Mg0.4375Zn0.5625S–Cd0.6875Zn0.3125S heterointerface, coherently strained to (110)-oriented Si0.0625Ge0.9375
functional: ML-HSE06 + SOC
remark: this method failed a lab check
electron barrier from the first layer into the second: -0.8 eV

Au impurity in Pd at T = 650 K
functional: ML-r2SCAN
free energy of segregation to grain boundaries: -0.2 eV

Ni2Ir5Fe2 (space group P-3m1)
functional: ML-r2SCAN
bulk modulus: 278 GPa

Sr2ScSbO6 (space group P1)
functional: ML-HSE06
predicted band gap: 5.4 eV

NbPd9Bi2(211) (space group P4/mmm)
functional: ML-r2SCAN
work function: 4.5 eV

PbUS4 (space group Pbcm)
functional: ML-HSE06
electronic permittivity: 9

CuGa2SbTe2(100) (space group I-4m2)
functional: ML-r2SCAN
surface energy: 0.5 J/m2

Ti3B2C2 (space group R-3m)
functional: ML-r2SCAN
bulk modulus: 258 GPa

cubic tin telluride (110) deposited on tetragonal hafnium oxide (100), fit 3
functional: ML-r²SCAN+rVV10 with HSE06 band edges
valence offset (film less substrate): 4.1 eV

Ba(PO3)2 (space group Fdd2)
functional: ML-r2SCAN
formation energy: -2.7 eV/atom

amorphous Si-Ta-Al-O-N (cation ratio Si:Ta:Al = 64:21:15, N/(N+O) = 0.19)
functional: ML-r2SCAN
remark: a learned potential made the glass
formation energy: -2.5 eV/atom

amorphous SiO2/HfO2 interface modified by an oxide layer of 75 at.% Ce and 25 at.% Sn on a cation basis
functional: ML-r2SCAN
remark: a learned potential made the glass; this method failed a lab check; the HfO2 is largely crystalline
threshold shift: -0.42 V

NbPtSi/SiGe(100) stack
functional: ML-r²SCAN with HSE06 band edges
remark: this method failed a lab check
electron barrier: 0.7 eV

amorphous As31Ge25Ga17S27
functional: ML-r²SCAN+D3
remark: a learned potential made the glass
predicted gap without tail states: 1.5 eV

PrHf3Al3GaCo4H8 (space group P3m1)
functional: ML-r2SCAN
formation energy: -0.4 eV/atom

Mn impurity in Ag at T = 750 K
functional: ML-r2SCAN
free energy of segregation to grain boundaries: 0.0 eV

tetragonal niobium phosphide (001) on orthorhombic BaAu2P4(011)
functional: ML-r²SCAN+rVV10 with HSE06 band edges
remark: this method failed a lab check
electron barrier: 0.4 eV

amorphous LaMgHfOx (La:Mg:Hf = 58:28:14)
functional: ML-r²SCAN with HSE06's shift
remark: a learned potential made the glass; this method failed a lab check
predicted Tauc gap: 5.2 eV

Ag2BeSnS4(010) (space group Pc)
functional: ML-r²SCAN+rVV10
surface energy: 0.5 J/m2

amorphous Ti–Sn–Ag (59 at.% Ti, 36 at.% Sn and 5 at.% Ag)
functional: ML-r²SCAN+rVV10
remark: a learned potential made the glass
density: 6.1 g/cm³

Mn2Ti2O7 (space group C2/m)
functional: ML-r2SCAN
mean electron effective mass: 1.9 m_e

scandium(III) sulfate (space group R-3), for T = 300 K
functional: ML-r²SCAN+U
isotopically pure lattice thermal conductivity: 1.1 W/(m K)

ZnBe5O6(0001) (space group P31m)
functional: ML-r2SCAN
adsorption energy of H by r2SCAN: 0.9 eV

MnAu3Zn5 (space group P63/mcm)
functional: ML-r2SCAN
shear modulus: 28 GPa